* OScTaZr2 (P4/mmm, tetragonal): ML-DFT-r2SCAN colour CIELAB (L*) 80.7
* S32Zr23 (P1, triclinic): ML-DFT-r2SCAN colour CIELAB (L*) 64.1
* Ag2AlIn (P4/mmm, tetragonal): ML-DFT-r2SCAN colour CIELAB (L*) 90.9
* Ir2LaSi2 (I4/mmm, tetragonal): ML-DFT-r2SCAN colour CIELAB (L*) 71.9